KTa0.25Nb0.75O3/KTaO3 on PrScO3(001); an ML model of a dielectric-dependent hybrid with spin–orbit coupling (remark: this method failed a lab check); hole barrier from the first layer into the second 0.17 eV
BiScO3/Ba0.5Pb0.5TiO3 interface (substrate: AgTaO3(001)); an ML model of a dielectric-dependent hybrid with spin–orbit coupling (remark: this method failed a lab check); hole barrier from the first layer into the second 0.04 eV